Surrogate-model predictions

Crystal  Space group  Case  Functional  Result
m-ZrO2  -  In replacing a Zr atom next to substitutional Si on the O sublattice  estimated HSE06  energy released by the reaction In_Zr(-1) + Si_O(-2) → In_Zr–Si_O(-3) 0.17 eV
polar orthorhombic HfO2  -  Lu on Hf's site next to Se on O's site  surrogate HSE06  fixed-charge binding energy for Lu_Hf(-1) + Se_O(+2) → Lu_Hf–Se_O(+1) 0.61 eV
wurtzite AlN  P63mc  boron at an aluminum site next to a rhenium atom occupying an aluminum site  estimated HSE06  binding energy of the complex formed via B_Al(0) + Re_Al(0) → B_Al–Re_Al(0) 0.33 eV
zinc-blende InP  -  Cl at an interstitial site immediately neighbouring a single Si atom replacing P  ML-HSE06  fixed-charge binding energy (q = 0) 0.83 eV
4H-SiC  -  gallium in place of one silicon atom next to hafnium on the silicon site  ML-predicted HSE06  binding energy with the Fermi level at the valence band's top 0.05 eV
HfZrO4  Pc  F interstitial directly beside the Sr_Hf substitutional defect, an ordered alloy  ML-estimated HSE06  fixed-charge binding energy for Sr_Hf(0) + F_i(0) → Sr_Hf–F_i(0) 1.48 eV
α-Al2O3  R-3c  Ti_Al-Cu_i pair  ML-HSE06  binding energy (positive if they attract) (Fermi level at the conduction band's bottom) 0.59 eV
zinc-blende GaAs  F-43m  Ag_Ga-Li_i pair  ML-HSE06  complex binding energy, Ag_Ga(-1) + Li_i(+1) → Ag_Ga–Li_i(0) 0.53 eV
α-quartz SiO2  -  Al_Si-N_O pair  ML-predicted HSE06  complex binding energy for total charge -2 -1.78 eV
alpha-quartz GeO2  -  Cu interstitial next to interstitial F  surrogate HSE06  fixed-charge binding energy (q = 0) 1.24 eV
cubic In2O3  -  K at an interstitial site and the Mo_In substitutional defect on neighbouring sites  ML-HSE06  E_B (neutral) -0.3 eV
zinc-blende GaP  -  C_P-S_P complex  ML-HSE06  binding energy at E_F = the conduction band's bottom 0.38 eV